Calculated results with some random noise added

Formula	Space group	System	Functional	Remark	Result
rhombohedral LaAlO3	-	Si substituting for Al and Ca on the La sublattice on neighbouring sites	approximate HSE06	-	complex binding energy, Ca_La(0) + Si_Al(+1) → Ca_La–Si_Al(+1) -0.16 eV
cubic CaF2	-	Na on Ca's site next to Na on Ca's site	approximate HSE06	-	defect-pair binding energy for Na_Ca(0) + Na_Ca(0) → Na_Ca–Na_Ca(0) 0.57 eV
monoclinic ZrO2	-	complex of carbon at an oxygen site and a hydrogen interstitial	approximate HSE06	-	charge-conserving binding energy for C_O(0) + H_i(+1) → C_O–H_i(+1) 1.86 eV
wurtzite GaN	-	single H interstitial paired with a single O atom replacing N at nearest-neighbour distance	approximate HSE06	-	pair binding energy at total charge 0 1.2 eV
diamond	-	O_C-P_C pair	approximate HSE06	-	pair binding energy for a Fermi level at the conduction band's bottom 5.07 eV
4H-SiC	-	F_C substitution beside an Al_Si substitution	approximate HSE06	-	binding energy (positive if they attract) (between neutral defects) 4.12 eV
beta-Ga2O3	C2/m	Ti-on-Ga substitution adjacent to the S_O substitutional defect	approximate HSE06	-	binding energy (positive if they attract) (between neutral defects) -0.87 eV
zinc-blende ZnS	-	nearest-neighbour configuration of Na substituting for Zn and one Ag atom in place of a host Zn atom	approximate HSE06	the host may rearrange around Ag_Zn–Na_Zn(+1)	binding energy of the complex formed via Ag_Zn(+1) + Na_Zn(-1) + h⁺ → Ag_Zn–Na_Zn(+1) 1.29 eV
wurtzite AlN	-	Sc_Al-V_N pair	approximate HSE06	-	complex binding energy for total charge +1 0.41 eV
A-type La2O3	-	O vacancy paired with the Zr_La substitutional defect at nearest-neighbour distance	approximate HSE06	-	Fermi-level-dependent binding energy at mid-gap 0.27 eV
wurtzite ZnO	-	first-neighbour pair formed by a vacant Zn site and the Li_Zn substitutional defect	approximate HSE06	Li_Zn probably holds its hole too weakly here	binding energy (attraction positive) for Li_Zn(-1) + v_Zn(-1) → Li_Zn–v_Zn(-2) -0.05 eV
zinc-blende InP	-	Sn on the In site beside O replacing a P atom	approximate HSE06	-	complex binding energy with E_F at mid-gap -0.04 eV
α-quartz SiO2	-	C at an O site next to an extra, interstitial Cu atom	approximate HSE06	-	energy lowering upon pairing, C_O(+1) + Cu_i(+1) → C_O–Cu_i(+2) 0 eV
α-Al2O3	-	Si atom occupying an Al site paired with an Al vacancy	approximate HSE06	Si_Al–v_Al can rearrange into a lower defect; v_Al can rearrange into a lower defect	binding energy in the neutral charge state 6.77 eV
monoclinic HfO2	-	complex of a La atom occupying a Hf site and a Li_i interstitial	approximate HSE06	some electrons of La_Hf–Li_i(-2) may be the host's own; some electrons of Li_i(-1) may be the host's own	binding energy of the -2 complex 0.58 eV
zinc-blende CdTe	-	complex of one P atom in place of a host Te atom and Cl on the Te sublattice at nearest-neighbour separation	approximate HSE06	-	binding energy (positive if they attract) (between neutral defects) 1.96 eV